Properties predicted by machine learning for materials that may not exist:

ML-r2SCAN meta-GGA predicts that Ba₆La₂ScS₁₂ (P4/nmm, #129) has an imaginary part of the dielectric constant due to interband transitions at 0.75 eV of 1.86.
ML-r2SCAN meta-GGA predicts that Mg₃Ti₂CuAl₃ (P6̄2m, #189) has an imaginary part of the dielectric constant due to interband transitions at 0.75 eV of 49.7.
ML-r2SCAN meta-GGA predicts that CaZn₃Ta₂ (Cmcm, #63) has an imaginary part of the dielectric constant due to interband transitions at 0.75 eV of 41.7.
ML-r2SCAN meta-GGA gives Sc₆InCu₂Bi₂Pd₅ (Amm2, #38) an imaginary part of the dielectric constant due to interband transitions at 0.75 eV of 32.2.
ML-r2SCAN meta-GGA gives PtWRe (I4mm) an imaginary part of the dielectric constant due to interband transitions at 0.75 eV of 55.
ML-r2SCAN meta-GGA gives La₂Ni₂Al₃ (C2/m, #12) an imaginary part of the dielectric constant due to interband transitions at 0.75 eV of 45.5.
ML-r2SCAN meta-GGA gives MgHfIrCu (F4̄3m, #216) an imaginary part of the dielectric constant due to interband transitions at 0.75 eV of 50.2.
ML-r2SCAN meta-GGA gives GaHg₂As₆Pt₁₈ (C2/m, #12) an imaginary part of the dielectric constant due to interband transitions at 0.75 eV of 50.4.
ML-r2SCAN meta-GGA gives LaC (Pbcm, #57) an imaginary part of the dielectric constant due to interband transitions at 0.75 eV of 30.3.
ML-r2SCAN meta-GGA predicts that Sr₄Ca₂Ni₁₈Ge₉ (P6̄2m, #189) has an imaginary part of the dielectric constant due to interband transitions at 0.75 eV of 46.6.
ML-r2SCAN meta-GGA gives AlAgSb₂ (P4/nmm, #129) an imaginary part of the dielectric constant due to interband transitions at 0.75 eV of 29.1.
ML-r2SCAN meta-GGA predicts that HfMg₂₈TiBi₂ (C2/m, #12) has an imaginary part of the dielectric constant due to interband transitions at 0.75 eV of 93.
ML-r2SCAN meta-GGA gives La₂Zn₁₂Si₇ (P6̄, #174) an imaginary part of the dielectric constant due to interband transitions at 0.75 eV of 39.3.
ML-r2SCAN meta-GGA gives KVCo14Sn (P4/mmm) an imaginary part of the dielectric constant due to interband transitions at 0.75 eV of 52.
ML-r2SCAN meta-GGA predicts that Mn2GeFe2 (Cmmm) has an imaginary part of the dielectric constant due to interband transitions at 0.75 eV of 40.3.
ML-r2SCAN meta-GGA gives Zn₁₀Fe₃Co₂Si₅ (C2/m, #12) an imaginary part of the dielectric constant due to interband transitions at 0.75 eV of 25.9.